Machine-learning estimates, not calculations

ML-HSE06 hybrid DFT gives the complex formed by a Fe atom occupying a Hf lattice site and a Si atom occupying an O lattice site (Fe<sub>Hf</sub>–Si<sub>O</sub>) in o-hafnium oxide (space group Pca2<sub>1</sub>, #29) (remark: shallow levels aren't counted) a transition level above valence band (0/-1) of 3.48 eV. ML-predicted HSE06 hybrid DFT predicts that the complex formed by a Ta atom occupying a Ga lattice site and interstitial Be (Ta<sub>Ga</sub>–Be<sub>i</sub>) in wurtzite gallium nitride (space group P6<sub>3</sub>mc, #186) has a binding energy (positive if they attract) (Fermi level at the valence band's top) of -1.7 eV. ML-predicted r2SCAN meta-GGA gives vacancy-assisted diffusion of substitutional Ru on Si sites in silicon carbide (space group F-43m, #216) (3C, q=+1) a migration barrier of 5.39 eV. estimated HSE06 hybrid DFT predicts that Al on B's site next to interstitial Cr in h-BN (space group P63/mmc) has a binding energy (positive if they attract) (between neutral defects) of 2.02 eV. estimated HSE06 hybrid DFT predicts that the complex formed by a Be atom occupying a Si lattice site and a Ge atom occupying a Si lattice site (Be<sub>Si</sub>–Ge<sub>Si</sub>) in α-quartz silica (space group P3<sub>2</sub>21, #154) (remark: shallow levels aren't counted) has a transition level above valence band (+1/0) of 0.39 eV.